A fitted model's guesses for known or invented materials

formula, space group, method, shear modulus G [GPa]
ScPd3In2, "P63/mmc, #194", ML-r2SCAN, 40.8
Ca4Ta2O9, "C2/c, #15", ML-r2SCAN, 66
BaCo2O4, Fd-3m, ML-r2SCAN, 36.3
Ba2Y2S5, C2/m, ML-r²SCAN+rVV10, 28.4